Compound	Space group	Case	Method	Remark	Result
Ca2ScTaN4	P2/m	-	ML-HSE	-	estimated energy band gap 0.90 eV
SrAu2Zn5	Immm	single Sr ↔ Zn site swap, charge: 0	ML-r²SCAN	-	total energy change on exchanging the positions of two nearby atoms 2.06 eV
CuSnF6	P-1	In on Cu's site, in the growth that favours it most	ML-r2SCAN with HSE06 band edges	further charges may be stable	formation energy (EF = Eg/2) 0.30 eV
Ba2SrSi4P6	P2_1/m	(10-1) surface plane	ML-r²SCAN	-	valence band maximum below the vacuum level 3.03 eV
TiO2(110) (P4_2/mnm)/β-MoTe2(001) interface	-	-	ML-r2SCAN+rVV10	this method failed a lab check	work per unit area to separate the interface into two free surfaces 0.31 J/m²
Zr2AlGe	P2_1/m	-	ML-r²SCAN	-	heat of formation -0.76 eV per atom
Sr2LaCuF8	I4/mmm	(112) surface plane	ML-r²SCAN	-	valence band maximum below the vacuum level 3.74 eV
InAs/In0.375Al0.625As0.4375Sb0.5625 on GaSb(001)	-	-	ML-HSE06 + SOC	this method failed a lab check	VBO (InAs − In0.375Al0.625As0.4375Sb0.5625) -0.14 eV